Estimated by a model fitted to DFT

compound	theory	work of separation [J/m²]
cubic PbTiO3(100) covered by tetragonal Cu2ZnSnSe4(001)	ML-r2SCAN+rVV10	1.22